Within ML-r²SCAN+rVV10, Al2O2FBr (P4mm) is found to have a hole effective mass of 1.32 m₀.
Within ML-r²SCAN+rVV10, a LaSeF(10$\bar{1}$0)/Ni(111) stack (remark: this method failed a lab check) is found to have an ideal work of separation (W$_{sep}$) of 1.14 J m⁻².
Within ML-r²SCAN+rVV10, the neutral thorium vacancy in ThTe$_{3}$ (thorium tritelluride) (P2$_{1}$/m) (Th-rich) is found to have an E$_{f}$ of 6.72 eV.
Within ML-r²SCAN+rVV10, YSrSb (I4/mmm) (remark: without LO-TO splitting) is found to have a highest Γ-point phonon frequency of 167 cm^-1.
Within ML-DD-r²SCANH with spin-orbit coupling, LaCrOS$_{2}$ (Pnma) is found to have a predicted band-gap energy of 2.12 eV.
BaCuSbSe3 (Pbam) was studied in ML-r²SCAN+rVV10, where its compression modulus equals 40.5 GPa.
Within ML-r²SCAN, BaAuGa (F-43m) is found to have a shear modulus G of 9.0 GPa.
The zinc interstitial in ZrSn$_{2}$O$_{6}$ (P$\bar{3}$1m) was studied in an ML model of the study of a defect (r²SCAN, against HSE06's band edges, with one trapped carrier's self-interaction removed) (remark: further charges may be stable), where its defect formation energy at mid-gap under the most favorable growth conditions equals -0.42 eV.